| Crystal | Space group | Functional | Remark | Rate of change of the band gap with pressure [meV/GPa] |
|---|---|---|---|---|
| H8KN4Sc | C2/c | ML-r²SCAN | - | 150 |
| Li2MnSnS4 | Pmn21 | ML-r²SCAN | - | 3 |
| manganese hafnium oxide (MnHf7O16) | P1 | ML-r²SCAN | - | 15 |
| lanthanum titanium trioxide | Pnma | ML-r²SCAN+U | - | -20 |
| K3Nd(AsS4)2 | P21/m | ML-r²SCAN | 4f levels left out | -71 |
| lead bismuth selenide (Pb2Bi2Se5) | P-3m1 | ML-r²SCAN+rVV10 | - | -114 |
| silver niobium oxide | C2/c | ML-r²SCAN | - | -34 |
| potassium indium oxide (K3InO3) | P2_1/c | ML-r²SCAN+rVV10 | - | 66 |